{"formula": "Mo(110)/NiGe(011) (MnP type) interface", "xc": "ML-r²SCAN+rVV10", "remark": "this method failed a lab check", "work of separation (WoS) [J/m2]": 3.47}
{"formula": "P-Ti3AlC(100) on a rhombohedral Sb2Te2Se(0001) substrate", "xc": "ML-r²SCAN+rVV10", "remark": "this method failed a lab check", "work of interfacial separation [J/m2]": 1.36}